- Al2O3 with a largely disordered PtSc overlayer: ML-r²SCAN (remark: a learned potential made the glass; this method failed a lab check) effective work function 3.58 eV